ML-r2SCAN+rVV10 predicts that a NbN(100) contact to single-layer MoSi₂N₄ has an unrelaxed interfacial cleavage energy of 0.7 J/m2.